Ti3Ir/Ga2AsP(110) interface; ML-r2SCAN with HSE06 band edges (remark: this method failed a lab check); n-type barrier height: 0.91 eV
Hf2Si/diamond(110) interface; ML-r2SCAN with HSE06 band edges (remark: this method failed a lab check); n-type barrier height: 4.30 eV
MoPt2Si3/AlGaN2(0001) interface; ML-r2SCAN with HSE06 band edges (remark: this method failed a lab check); n-type barrier height: 1.47 eV
CaSi/GaN(000-1) interface; ML-r2SCAN with HSE06 band edges (remark: this method failed a lab check); n-type barrier height: 1.20 eV